# Predictions of a model fitted to DFT for possibly hypothetical materials

Hf2FLa [P63/mmc]
functional: ML-r2SCAN
interband ε2 (0.75 eV): 30

SrZn5 [P6/mmm]
functional: ML-r2SCAN
interband ε2 (0.75 eV): 32

Ti3CN2 [P-3m1]
functional: ML-r2SCAN
interband ε2 (0.75 eV): 12

Mn2Ni3Ga [P63/mmc]
functional: ML-r2SCAN
interband ε2 (0.75 eV): 54

Cu2RhBi4 [C2/m]
functional: ML-r2SCAN
interband ε2 (0.75 eV): 65

NbNiPt [Cmcm]
functional: ML-r2SCAN
interband ε2 (0.75 eV): 36

Sr5Sn12Pd3Rh4 [P21/m]
functional: ML-r2SCAN
interband ε2 (0.75 eV): 45

MgWGa6 [P4/mmm]
functional: ML-r2SCAN
interband ε2 (0.75 eV): 39

Sc2Au7P [P-4m2]
functional: ML-r2SCAN
interband ε2 (0.75 eV): 48

TiPtIr2 [Amm2]
functional: ML-r2SCAN
interband ε2 (0.75 eV): 33

Sr2CrSn4Te4 [I4/mmm]
functional: ML-r2SCAN
interband ε2 (0.75 eV): 13

NiAuZn [P63/mmc]
functional: ML-r2SCAN
interband ε2 (0.75 eV): 35

Pt2Cu3Al [P-4m2]
functional: ML-r2SCAN
interband ε2 (0.75 eV): 43

CaPd6Al [P4/mmm]
functional: ML-r2SCAN
interband ε2 (0.75 eV): 42

SrCoZnP [P4/nmm]
functional: ML-r2SCAN+rVV10
interband ε2 (0.75 eV): 38

NiCuZnGa [P4/mmm]
functional: ML-r2SCAN
interband ε2 (0.75 eV): 8

AlSi4 [P21/c]
functional: ML-r2SCAN
interband ε2 (0.75 eV): 7

CdGa2NiSn [C2/m]
functional: ML-r2SCAN
interband ε2 (0.75 eV): 65

FeRh2Pt2 [Immm]
functional: ML-r2SCAN
interband ε2 (0.75 eV): 106

Ba2MgSn6 [P-3m1]
functional: ML-r2SCAN
interband ε2 (0.75 eV): 40

Sr3In2Ge [Cmcm]
functional: ML-r2SCAN
interband ε2 (0.75 eV): 10

Ti2RhIn [P4/mmm]
functional: ML-r2SCAN
interband ε2 (0.75 eV): 41

MgNiPtGa [Immm]
functional: ML-r2SCAN
interband ε2 (0.75 eV): 28

Pt2SrNb3 [P4/mmm]
functional: ML-r2SCAN
interband ε2 (0.75 eV): 44